Estimated by a model fitted to DFT

crystal & method & remark & work of interfacial separation [J/m2] \\
\hline
P6/mmm YCo5(10-10) on Fm-3m RbBr(100) & ML-predicted r²SCAN+rVV10 & this method failed a lab check: work of separation & 0.6 \\
P42/mnm Ti2N(110) on P41212 Ti5Si4(100) & ML-predicted r²SCAN+rVV10 & - & 3.9 \\
Pm-3m SmRh(110) on Cmcm FeAl6(001) & ML-predicted r²SCAN+rVV10 & - & 3 \\
Ge(110) with a Gd$_3$BiO$_3$(100) overlayer & ML-predicted r²SCAN+rVV10 & - & 1.3 \\